Neural-network predictions for known or invented materials:

| Compound | Symmetry | Case | Theory | Adsorption energy of N by RPBE [eV] |
|---|---|---|---|---|
| MgGa$_{2}$O$_{4}$ (magnesium gallium oxide) | Fd$\bar{3}$m | (111) slab | ML-RPBE | 1.73 |